Estimated by a model fitted to DFT

compound  theory  remark  work of separation [J/m²]
Ti2C(111) [Fd-3m] deposited on Ba4Ta2O9(0001) [P6_3/m]  ML-estimated r²SCAN+rVV10  this method failed a lab check: work of separation  0.8
PtSn2(111) [Fm-3m] deposited on PdCoO2(0001) [R-3m]  ML-estimated r²SCAN+rVV10  -  3.2
NbO(110) [Pm-3m] deposited on SnF3(110) [Fm-3m]  ML-estimated r²SCAN+rVV10  this method failed a lab check: work of separation  2.2
Sc3InN(110) [Pm-3m] deposited on FeAl6(100) [Cmcm]  ML-estimated r²SCAN+rVV10  -  2.3
Co(100) [Fm-3m] deposited on Gd2BiO2(101) [I4/mmm]  ML-estimated r²SCAN+rVV10  -  1.9
W(110) [Pm-3n] deposited on GeS(001) [Pnma]  ML-estimated r²SCAN+rVV10  this method failed a lab check: work of separation  2.4
VIr3(100) [Pm-3m] deposited on SrBi2Ta2O9(100) [Cmc2_1]  ML-estimated r²SCAN+rVV10  this method failed a lab check: work of separation  3.7
RuAl(110)/Si-terminated W5Si3(110)  ML-estimated r²SCAN+rVV10  this method has passed no lab check, and failed one on pairs that react  3.9
Fm-3m Au(100) on Pm-3m NdCd(100)  ML-estimated r²SCAN+rVV10  -  3.2
V5Si3(101) [I4/mcm] deposited on Na(110) [Im-3m]  ML-estimated r²SCAN+rVV10  -  1.4
SiO2(001) [I-42d] deposited on HfO2(001) [P4_2/nmc]  ML-estimated r²SCAN+rVV10  -  2.9
ZrAl3(001) [I4/mmm] deposited on YAg(110) [Pm-3m]  ML-estimated r²SCAN+rVV10  -  2.5
I4/mmm WSi2(001) on I4/mmm Ba2SnO4(001)  ML-estimated r²SCAN+rVV10  this method failed a lab check: work of separation  1.1
Co2Si(001) [Pnma] deposited on C(110) [Fd-3m]  ML-estimated r²SCAN+rVV10  this method failed a lab check: work of separation  4.6
YSb(100) [Fm-3m] deposited on MgCN2(01-12) [R-3m]  ML-estimated r²SCAN+rVV10  this method failed a lab check: work of separation  0.4
BaMoO3(100) [Pm-3m] deposited on InI(111) [Cmcm]  ML-estimated r²SCAN+rVV10  this method failed a lab check: work of separation  0.8
YH2(111) [Fm-3m] deposited on YNi2(111) [Fd-3m]  ML-estimated r²SCAN+rVV10  -  2
Zr3Si(110) [P4_2/n] deposited on VIr3(100) [Pm-3m]  ML-estimated r²SCAN+rVV10  -  5.7
CaPtF6(01-12) [R-3] deposited on Sr3V2O8(0001) [R-3m]  ML-estimated r²SCAN+rVV10  -  0.5
RuAl(111) [Pm-3m] deposited on Ho(10-10) [P6_3/mmc]  ML-estimated r²SCAN+rVV10  -  4.4
YbSi2(11-20) [P6/mmm] deposited on ZrSiS(001) [P4/nmm]  ML-estimated r²SCAN+rVV10  -  0.8
Pb(111)/Al-terminated AlB2(0001)  ML-estimated r²SCAN+rVV10  this method has passed no lab check, and failed one on pairs that react  1
I41/amd Sn(101) on I41/amd YPO4(100)  ML-estimated r²SCAN+rVV10  this method failed a lab check: work of separation  0.5
Nb5Ge3(110) [I4/mcm] deposited on Rb2TeCl6(110) [Fm-3m]  ML-estimated r²SCAN+rVV10  this method failed a lab check: work of separation  1.4